Machine-learning estimates, not calculations

With ML-predicted r²SCAN+rVV10, we obtain for Pmmn Cu3Al(100) on R-3m Bi2Te3(0001) (remark: this method failed a lab check: work of separation) a work per unit area to separate the interface into two free surfaces of 0.77 J/m2.
Calculations on Li3PO4 (010) (lithiophosphate type) covered by Rh (111) with ML-predicted r²SCAN+rVV10 (remark: this method failed a lab check: a work of adhesion's change between two substrates) yield a reversible work per unit area to separate the interface into two free surfaces of 0.8 J/m2.
With ML-predicted r²SCAN+rVV10, we obtain for TaC (100) on Rh2S3 (100) (remark: this method failed a lab check: work of separation) a work per unit area to separate the interface into two free surfaces of 1.48 J/m2.
Calculations on PdSi (101) on AlInN2 (010) [wurtzite (10-10)] with ML-predicted r²SCAN+rVV10 (remark: this method failed a lab check: work of separation) yield a work per unit area to separate the interface into two free surfaces of 2.25 J/m2.
With ML-predicted r²SCAN+rVV10, we obtain for SrRuO3 (010) on NdS2 (010) (remark: this method failed a lab check: work of separation) a work per unit area to separate the interface into two free surfaces of 2.17 J/m2.
Calculations on Dy (0001) on ScPt (110) with ML-predicted r²SCAN+rVV10 yield a work per unit area to separate the interface into two free surfaces of 2.58 J/m2.
Calculations on BaO-terminated BaTiO3 (001) (cubic perovskite type) covered by Y (0001) with ML-predicted r²SCAN+rVV10 (remark: this method failed a lab check: a work of adhesion's change between two substrates) yield a reversible work per unit area to separate the interface into two free surfaces of 1.05 J/m2.
With ML-predicted r²SCAN+rVV10, we obtain for I4/m Zr5Te4(110) on C2/m NbAs2(001) a work per unit area to separate the interface into two free surfaces of 1.5 J/m2.